Task: estimate the ML-r2SCAN+rVV10 result for BaAsSe$_2$ (C2, #5).
Answer: predicted band gap 1.3 eV